Machine-learning estimates, not calculations

## wurtzite AlN (P6_3mc, hexagonal), complex of tungsten at the aluminum position and interstitial carbon
estimated HSE06 results
E_b (energy cost of separating the pair) for n-type limit, E_F = E_c: 0.98 eV

## θ-Al2O3, complex of gallium at the oxygen position and lithium at the aluminum position
ML-HSE06 results
E_b (energy cost of separating the pair) for Ga_O[0] + Li_Al[-2] → (Ga_O–Li_Al)[-2]: 0.56 eV

## HfO2 (Pca2_1, orthorhombic), complex of lithium at the hafnium position and magnesium at the hafnium position
ML-estimated HSE06 results
E_b (energy cost of separating the pair) for Li_Hf[-3] + Mg_Hf[-2] → (Li_Hf–Mg_Hf)[-5]: -0.82 eV

## monoclinic ZrO2 (P2_1/c, monoclinic), complex of carbon at the oxygen position and interstitial copper
ML-estimated HSE06 results
E_b (energy cost of separating the pair) for neutral pair from neutral constituents: 3.27 eV

## 4H-SiC (P63mc), Sn on C's site next to interstitial O
surrogate HSE06 results
E_b (energy cost of separating the pair) for Sn_C[0] + O_i[-2] → (Sn_C–O_i)[-2]: 0.45 eV

## zircon-type HfSiO4, complex of beryllium at the hafnium position and sodium at the hafnium position
ML-estimated HSE06 results
E_b (energy cost of separating the pair) for Be_Hf[-2] + Na_Hf[-3] → (Be_Hf–Na_Hf)[-5]: -1.57 eV

## alpha-quartz SiO2, complex of potassium at the silicon position and tin at the silicon position
ML-estimated HSE06 results
E_b (energy cost of separating the pair) for K_Si[+1] + Sn_Si[0] → (K_Si–Sn_Si)[+1]: 0.75 eV

## InGaZnO4 (P2/m), Ge on Zn's site next to Ti on Zn's site, an ordered alloy
ML-estimated HSE06 results
E_b (energy cost of separating the pair) for p-type limit, E_F = E_v: -1.13 eV

## zinc-blende ZnSe (F-43m, cubic), complex of lanthanum at the zinc position and phosphorus at the zinc position
surrogate HSE06 results
E_b (energy cost of separating the pair) for La_Zn[+1] + P_Zn[+1] → (La_Zn–P_Zn)[+2]: 0.01 eV

## alpha-GaN, complex of silicon at the gallium position and interstitial beryllium
estimated HSE06 results
E_b (energy cost of separating the pair) for Si_Ga[+1] + Be_i[+2] + 2 e⁻ → (Si_Ga–Be_i)[+1]: -0.2 eV

## beta-Ga2O3 (C2/m, monoclinic), complex of beryllium at the gallium position and iodine at the oxygen position
estimated HSE06 results
E_b (energy cost of separating the pair) for Be_Ga[0] + I_O[+2] → (Be_Ga–I_O)[+2]: 2.04 eV

## cuprite (Cu2O), complex of chlorine at the oxygen position and chlorine at the oxygen position
ML-estimated HSE06 results
E_b (energy cost of separating the pair) for Cl_O[-1] + Cl_O[+1] → (Cl_O–Cl_O)[0]: 0.42 eV

## diamond (C), complex of a substitutional gold impurity and a substitutional oxygen impurity
surrogate HSE06 results
E_b (energy cost of separating the pair) for Au_C[-2] + O_C[-1] → (Au_C–O_C)[-3]: 3.79 eV

## HfZrO4 (Pc, monoclinic), complex of beryllium at the zirconium position and lanthanum at the zirconium position, long-range-ordered alloy
ML-HSE06 results
E_b (energy cost of separating the pair) for Be_Zr[+1] + La_Zr[0] → (Be_Zr–La_Zr)[+1]: 1.56 eV

## diamond-cubic Ge (Fd-3m, cubic), complex of a substitutional chlorine impurity and a substitutional gallium impurity
surrogate HSE06 results
E_b (energy cost of separating the pair) for Cl_Ge[+2] + Ga_Ge[-1] → (Cl_Ge–Ga_Ge)[+1]: 1.2 eV

## zinc-blende GaP, complex of carbon at the phosphorus position and a phosphorus monovacancy
estimated HSE06 results
E_b (energy cost of separating the pair) for C_P[-1] + V_P[-1] → (C_P–V_P)[-2]: -0.15 eV

## rutile GeO2, complex of carbon at the oxygen position and antimony at the germanium position
ML-estimated HSE06 results
E_b (energy cost of separating the pair) for p-type limit, E_F = E_v: -2.15 eV

## diamond cubic Si, complex of a substitutional selenium impurity and interstitial sodium
ML-HSE06 results
E_b (energy cost of separating the pair) for Se_Si[+1] + Na_i[+1] → (Se_Si–Na_i)[+2]: -0.21 eV

## wurtzite ZnO (P6_3mc, hexagonal), complex of phosphorus at the zinc position and sulfur at the oxygen position
ML-HSE06 results
E_b (energy cost of separating the pair) for neutral pair from neutral constituents: 0.29 eV

## rhombohedral LaAlO3, complex of an aluminum monovacancy and interstitial beryllium
ML-estimated HSE06 results
E_b (energy cost of separating the pair) for n-type limit, E_F = E_c: 1.78 eV